Estimated by a model fitted to DFT

ML-estimated r2SCAN run on Cu2O, +5 state of Ta interstitial, cuprite finished: migration barrier = 1.25 eV